Estimates, from a fitted model

For each compound: ML-estimated θ_D [K]; ML-estimated thermal conductivity [W/(cm K)]
LiCo1.5Mn0.5O4 (space group Fd-3m, #227), 525, 0.051
FFe2, 343, 0.15
CoCl (space group F-43m, #216), 214, 0.049
La3Ni2C2N3, 329, 0.10
TiCo3N, 428, 0.09
Ca2Cr3(AsZr)2, 306, 0.045
As7Se3, 214, 0.023
ErZrP, 312, 0.14
Y4Sn5Rh9, 298, 0.24
MoSnS3, 253, 0.022
Ce7Ni6.8Fe1.2In6, 223, 0.017
BaCo4Ge2 (space group I4/mcm, #140), 264, 0.040
SrRu2Pb2, 180, 0.076
NdFe4Bi12 (space group Im-3, #204), 169, 0.020
LaNi2As3, 328, 0.11
YIr2Al2O, 330, 0.10
LaAl0.14Ni4.86, 368, 0.32
Y3Ge12Ir4 (space group Cmce, #64), 300, 0.08
CrCsS2, 249, 0.016
Pb1.82Si0.18Pd, 156, 0.16
EuSn5Pt2, 203, 0.12
KIn(TeO4)2, 311, 0.036
Sr8In4Ag3N5, 241, 0.055
CuIrVSi, 265, 0.074